Neural-network predictions for materials that may not exist (not first-principles results)

[ML-DD-RSH-CAM] LiCaAs (P6̄2m), C on the As site (C_As) (remark: further charges may be stable): charge-state transition level (0/−) referenced to the VBM = 0.64 eV